{"compound": "Co6Ga2ON", "space_group": "C2/m", "method": "ML-r²SCAN", "shear modulus G [GPa]": 81}
{"compound": "amorphous Au90W7Mg3 oxide", "method": "ML-r2SCAN with HSE06's shift", "remark": "a learned potential made the glass; this method failed a lab check", "estimated Tauc-plot optical bandgap [eV]": 3.06}
{"compound": "Zr2PN", "space_group": "P6_3/mmc, #194", "method": "ML-r²SCAN", "shear modulus G [GPa]": 123}
{"compound": "amorphous InLaO3 on a GaSb substrate", "method": "ML-r2SCAN with hybrid band edges", "remark": "a learned potential made the glass; this method failed a lab check", "ΔEc (InLaO3 relative to GaSb) [eV]": 0.60}
{"compound": "Pt3In contact on ZnS(001)", "method": "ML-r²SCAN", "interface energy E_int [J/m2]": 1.00}
{"compound": "Mn6Al3PPd10Se", "space_group": "P4/mmm, #123", "method": "ML-r²SCAN", "bulk modulus B0 [GPa]": 135}
{"compound": "ZnIO3F3", "space_group": "Pmn21", "method": "ML-r2SCAN+rVV10", "estimated electronic band gap [eV]": 2.57}
{"compound": "Sr2Nd2CoO6", "space_group": "P-1", "system": "(110) surface", "method": "ML-r2SCAN+rVV10", "remark": "4f levels left out", "IP [eV]": 3.19}